monoclinic C26H20N2 (C2) / ML-r²SCAN+rVV10 / hole effective mass mh* 6.2 m_e
tetragonal Cs10Fr15I2Br3F20 (P-42m) / ML-r2SCAN / hole effective mass mh* 2.94 m_e
orthorhombic ZnHoCsTe3 (Cmcm) / ML-r²SCAN+rVV10 / hole effective mass mh* 0.43 m_e
monoclinic Cd5BeO6 (C2/m) / ML-HSE06 + SOC / hole effective mass mh* 1.15 m_e